## Mg5Ta3Nb2F35 [P21/m]
ML-DFT (r2SCAN) results
high-frequency dielectric constant: 2.15

## PbInI2Cl [Cmcm]
ML-r2SCAN and r2SCAN+rVV10 results
high-frequency dielectric constant: 5.99

## Na2Mn2OSe2 [I4/mmm]
ML-DFT (r2SCAN) results
high-frequency dielectric constant: 5.50

## SrBS2 [C2/m]
ML-DFT (r2SCAN) results
electronic part of the relative permittivity at the r²SCAN level: 4.58

## KLaSn2Te2O12 [P312]
ML-HSE06, on the structure from r2SCANh results
high-frequency dielectric constant (HSE06): 3.05

## Ti2V2CuAuF24 [P-1]
ML-hybrid DFT (HSE06) results
high-frequency dielectric constant: 2.66

## Na2Cu2MgZnTe4 [Pmna]
ML-r2SCAN and r2SCAN+rVV10 results
high-frequency dielectric constant: 7.07

## Zn(PF6)2 [P-1]
ML-r2SCAN and r2SCAN+rVV10 results
high-frequency dielectric constant: 2.00

## RbTl2Cd4P2I5 [Aem2]
ML-hybrid DFT (HSE06) results
high-frequency dielectric constant: 5.34

## BaZn2Hf2O7 [I4/mmm]
ML-hybrid DFT (HSE06) results
high-frequency dielectric constant: 4.09

## AgC6H8O4·2H2O [P-1]
ML-hybrid DFT (HSE06) results
high-frequency dielectric constant: 2.59

## Li2Mn6VSiO12 [C2/c]
ML-r2SCAN+U and HSE06 results
high-frequency dielectric constant: 4.07

## V2Cu2SiO9 [Pnma]
ML-DFT (r2SCAN) results
high-frequency dielectric constant: 4.29

## Ag2HgSiSe4 [I-4]
ML-hybrid DFT (HSE06) results
high-frequency dielectric constant: 7.41

## Tl7BP2S8 [Cm]
ML-DFT (r2SCAN) results
high-frequency dielectric constant: 7.47

## K2AgSb [Cmcm]
ML-r2SCAN and r2SCAN+rVV10 results
high-frequency dielectric constant: 6.51

## CaAl2Te4 [I-4]
ML-r2SCAN and r2SCAN+rVV10 results
high-frequency dielectric constant: 6.14

## MgSeO4·F2O [C2/c]
ML-hybrid DFT (HSE06) results
high-frequency dielectric constant: 2.28

## CsBiScS5 [C2/c]
ML-DFT (r2SCAN) results
high-frequency dielectric constant: 6.75

## TlSbSe2 [P63/mmc]
ML-hybrid DFT (HSE06) results
high-frequency dielectric constant: 16.9

## Na8BaIn6TiSe16 [P2/m]
ML-DFT (r2SCAN) results
electronic part of the relative permittivity at the r²SCAN level: 7.17

## RbSnPS4 [P2_1/m]
ML-DFT (r2SCAN) results
electronic part of the relative permittivity at the r²SCAN level: 5.21

## Y3Ru2O9 [P-1]
ML-r2SCAN and HSE06 results
high-frequency dielectric constant: 6.14

## Rh2SO6 [P4_2/mnm]
ML-r2SCAN+U results
high-frequency dielectric constant: 8.9